# Values estimated by a neural network for possibly hypothetical materials

crystal & space group & method & ΔHf [eV atom⁻¹] \\
\hline
Be8MnAl7Ge8N24 & P1 & ML-r2SCAN & -0.95 \\
CsRb3Na4Hf4Br24 & #163 & ML-r2SCAN+rVV10 & -1.75 \\
InCr3Se3 & #176 & ML-r2SCAN+D4 & -0.54 \\
MgPd4Ga8 & I4/mmm & ML-r2SCAN & -0.40 \\